Neural-network predictions for possibly hypothetical materials:

| formula | space group | system | functional | result |
|---|---|---|---|---|
| KRhS3U(151) surface | Cmcm | - | ML-RPBE | energy of hydrogen adsorption with the revised Perdew–Burke–Ernzerhof (RPBE) functional 0.0 eV |
| AsP2Pt(001) surface | P4mm | - | ML-r2SCAN meta-GGA | r²SCAN adsorption energy of H -0.3 eV |
| PbRu(110) surface | Pm-3m | - | an ML model of the study of adsorption in HSE06 (starting from r²SCAN's structures) | HSE06 ΔE_ads(N) 0.2 eV |
| C4Ca4CuSe8Si4Ta16(0001) surface | R3m | - | an ML model of the study of adsorption in HSE06+D4 (starting from r²SCAN's structures) | oxygen adsorption energy E_ads at the HSE06-D4 level -0.1 eV |
| FeGaIr2(100) surface | Fm-3m | - | ML-r2SCAN meta-GGA | CO adsorption energy using the regularized-restored SCAN (r²SCAN) functional -2.1 eV |
| Ra3Al3PSi2O14 | P321 | (10-10) surface | ML-r2SCAN meta-GGA | CH3 adsorption energy using the regularized-restored SCAN (r²SCAN) functional 1.0 eV |
| FePSc(10-10) surface | P-62m | - | ML-RPBE | energy of nitrogen adsorption with the revised Perdew–Burke–Ernzerhof (RPBE) functional -1.5 eV |
| As2NV4(111) surface | Fd-3m | - | ML-RPBE | RPBE E_ad(OH) -1.4 eV |
| CrFeO7WY(11-20) surface | P6_3cm | - | an ML model of the study of adsorption in HSE06+D4 (starting from r²SCAN's structures) | hydrogen adsorption energy E_ads at the HSE06-D4 level -0.5 eV |
| InPt3Sb2(011) surface | Cmcm | - | ML-RPBE | energy of nitrogen adsorption with the revised Perdew–Burke–Ernzerhof (RPBE) functional 2.0 eV |
| La2MoN3(001) surface | Immm | - | ML-r2SCAN meta-GGA | r²SCAN adsorption energy of O -1.1 eV |
| S5Tb2Zr(011) surface | Pnma | - | ML-RPBE | energy of hydrogen adsorption with the revised Perdew–Burke–Ernzerhof (RPBE) functional 0.7 eV |
| Cu2NTa4(211) surface | Fd-3m | - | ML-r2SCAN meta-GGA | r²SCAN adsorption energy of O -3.2 eV |
| Ge2Hf2Y(101) surface | P4/mmm | - | an ML model of the study of adsorption in HSE06+D4 (starting from r²SCAN's structures) | hydrogen adsorption energy E_ads at the HSE06-D4 level -1.3 eV |
| AgAl3Ca3(131) surface | C2/m | - | ML-RPBE | RPBE E_ad(CH3) 0.4 eV |
| CuInSnTe4(100) surface | I-4 | - | an ML model of the study of adsorption in HSE06 (starting from r²SCAN's structures) | HSE06 adsorption energy of CO -0.4 eV |
| Cl3HgTl(101) surface | Pnma | - | ML-BEEF-vdW, on RPBE's structures | E_ads(O) from BEEF-vdW 2.7 eV |
| Co4Ga5Mn(001) surface | P4/mmm | - | an ML model of the study of adsorption in HSE06+D4 (starting from r²SCAN's structures) | hydrogen adsorption energy E_ads at the HSE06-D4 level -0.7 eV |
| CaFeSi(010) surface | Cmme | - | ML-r2SCAN meta-GGA | r²SCAN adsorption energy of Cl -2.5 eV |
| P3ZnN | Cmcm | (130) surface | an ML model of the study of adsorption in HSE06 (starting from r²SCAN+rVV10's structures) | HSE06 ΔE_ads(O) -0.1 eV |
| B3In2(111) surface | Fm-3 | - | ML-r2SCAN meta-GGA | r²SCAN adsorption energy of N -0.2 eV |
| NbPd5Zn4(110) surface | P4/mmm | - | ML-RPBE | energy of hydrogen adsorption with the revised Perdew–Burke–Ernzerhof (RPBE) functional -0.5 eV |
| ZrRh2GaBi2 | P-4m2 | (110) surface | ML-RPBE | energy of hydrogen adsorption with the revised Perdew–Burke–Ernzerhof (RPBE) functional -0.3 eV |
| Ga3Ru(114) surface | I4/mmm | - | ML-RPBE | energy of hydrogen adsorption with the revised Perdew–Burke–Ernzerhof (RPBE) functional -0.2 eV |